Task: estimate the ML-DFT (r2SCAN) result for Au4ScN5 (gold scandium nitride) (space group P4/mmm).
Answer: C33 282 GPa

Task: estimate the ML-DFT (r2SCAN) result for Sc5NbSn2 intermetallic (space group I4/mmm).
Answer: rms band velocity at the Fermi level 2.85 ×10⁵ m/s

Task: estimate the ML-r2SCAN+U result for Ni4OF6 (space group P42/nmc).
Answer: cV(298 K) 0.626 J g⁻¹ K⁻¹

Task: estimate the ML-hybrid DFT (HSE06) result for Li4CoFeS4 (lithium cobalt iron sulfide) (space group I222).
Answer: predicted direct gap Eg,dir with spin-orbit coupling included 2.12 eV